Values estimated by a neural network for materials that may not exist:

formula  space group  case  functional  remark  result
Ti2CrAgBiO9  Pna2_1  -  ML-r2SCAN+rVV10, without spin-orbit coupling, averaged at 300 K, over all directions  -  average effective mass of holes 6.8 m0
Fe4Pd6PtRh  Cmmm  -  ML-r2SCAN+rVV10  -  elastic shear modulus 76 GPa
a-As46Ge28Te26  -  -  ML-r2SCAN with HSE06's shift  a learned potential made the glass; this method failed a lab check  predicted Tauc gap 0.55 eV
Ca5Ba2  P2/c  (12-3) surface  ML-r2SCAN  -  WF 2.64 eV